Task: estimate the ML-r2SCAN with HSE06 band edges result for the scandium diboride/diamond(100) interface (remark: this method failed a lab check).
Answer: Schottky barrier height for holes 1.08 eV

Q: What does ML-r2SCAN meta-GGA give for Hf4V3NiIr2Ru6 (space group P-4m2)?
A: The second-order elastic constant C44 is 99.8 GPa.

Q: What does ML-r2SCAN+U give for KLiTl8Fe2O16 (space group Immm)?
A: The energy difference from the first conduction band to the next with the same spin is 1.33 eV.

Task: estimate the ML-r2SCAN meta-GGA result for the (001) surface of RbLiO (space group C2/m) (from the bulk band edges).
Answer: electron affinity (EA) -0.86 eV